Estimated by a model fitted to DFT

With ML-r2SCAN+rVV10, we obtain for Cmcm ScGe2(010) on Fm-3m CeO2(110) (remark: this method failed a lab check: work of separation) a work of separation W_sep of 2.8 J/m^2.
Calculations on CuPd(110) bonded to W-terminated CuAl2-structured W2B(001) with ML-r2SCAN+rVV10 (remark: this method has passed no lab check, and failed one on pairs that react) yield a work of separation W_sep of 4.85 J/m^2.
With ML-r2SCAN+rVV10, we obtain for P4/mbm Ta3B2(100) on P63/mmc Mg(10-11) a work of separation W_sep of 2.63 J/m^2.
Calculations on the I4/mmm In(101)/P63/mmc CuAlO2(10-10) interface with ML-r2SCAN+rVV10 (remark: this method failed a lab check: work of separation) yield a work of separation W_sep of 0.55 J/m^2.
With ML-r2SCAN+rVV10, we obtain for the I-42m V3S(101)/Fd-3m HfMo2(111) interface a work of separation W_sep of 4.61 J/m^2.
With ML-r2SCAN+rVV10, we obtain for P63/mcm Y5Ge3(0001) on P6/mmm YCo5(0001) a work of separation W_sep of 3.78 J/m^2.
Calculations on the Pm-3m Ni3Si(100)/F-43m GaAs(100) interface with ML-r2SCAN+rVV10 (remark: this method failed a lab check: work of separation) yield a work of separation W_sep of 3.03 J/m^2.
With ML-r2SCAN+rVV10, we obtain for the Fm-3m NdSe(100)/Fm-3m Cu(110) interface a work of separation W_sep of 1.74 J/m^2.
Calculations on Cmcm YGe(001) on Pnma PdSi(101) with ML-r2SCAN+rVV10 yield a work of separation W_sep of 1.99 J/m^2.
Calculations on the Fd-3m YNi2(111)/P63/mcm Y5Si3(0001) interface with ML-r2SCAN+rVV10 yield a work of separation W_sep of 3.21 J/m^2.
With ML-r2SCAN+rVV10, we obtain for Pb(001) bonded to CrB-structured VB(101) (remark: this method has passed no lab check, and failed one on pairs that react) a work of separation W_sep of 1.69 J/m^2.
Calculations on the Pm-3m LuPd(100)/Fm-3m Pd(100) interface with ML-r2SCAN+rVV10 yield a work of separation W_sep of 4.86 J/m^2.